Estimated by a model fitted to DFT

cubic Ta(110) on an orthorhombic PdGe(111) substrate by ML-predicted r2SCAN+rVV10 → work of separation (WoS) 4.11 J/m2